Output of a DFT surrogate for materials that may not exist:

ML-r2SCAN meta-GGA predicts that MgNiGa₅ (space group Cm, monoclinic) has a modulus of rigidity (G) of 26.3 GPa.